Estimates, from a fitted model

# ML-estimated formation enthalpy [eV atom⁻¹]; ML-estimated melting point [K]; ML-estimated bulk modulus B [gigapascals]; ML-estimated modulus of rigidity [GPa]; ML-estimated atomic volume Ω [Å³ per atom]
BaAg₂Ge₀.₉₄Si₀.₀₆S₄, -0.9 1215 47 17.9 23.4
Nb2Ni, -0.15 1752 200 69 15.61
Hf₃Co (Cmcm), -0.27 1702 120 47.7 19.23
Mn5Rh (Cmmm), -0.16 1478 110 77 13.43
In₃Pt₂, -0.56 1377 120 47.9 19.56
lead(IV) sulfide (PbS₂), -0.36 1021 56 24.9 23.6
Al₁₂Fe, -0.11 1044 90 52 16.15
Mn₅Al₃, -0.25 1509 120 77 13.34